crystal, space group, case, theory, remark, result
NiP on Ga2AsP(001), -, -, ML-r2SCAN, -, interface energy 1.19 J/m²
CdSe2O5, C2/c, -, ML-HSE06, -, predicted band gap 4.51 eV
Os (0001) bonded to YPO4 (100), -, -, ML-r²SCAN+rVV10, this method failed a lab check, work of separation 0.91 J/m²
Ba4SrO4(100) slab, "I4mm, no. 107", -, ML-r2SCAN, -, work function 2.42 eV
Zn2InSbS2, Imm2, (010) surface, ML-r2SCAN, -, ionization potential 5.06 eV
β-Al1.25In0.5Ga0.25O3/β-Al0.75In0.5Ga0.75O3 heterojunction grown on β-In0.5Ga1.5O3(010), -, -, an ML model of a dielectric-dependent hybrid+SOC, this method failed a lab check, electron barrier from the first layer into the second -0.38 eV
VPd2 on GaN(10-10), -, -, ML-r²SCAN with HSE06 band edges, this method failed a lab check, electron barrier 0.87 eV
Cs2Ag2Bi4Pd3F12, P-3m1, -, ML-r2SCAN, -, bulk modulus 41.0 GPa